Surrogate-model predictions

{"formula": "Pnma PtGe(001) on C2/m Hf2Te(001)", "xc": "surrogate r2SCAN+rVV10", "work of separation [J m-2]": 1.56}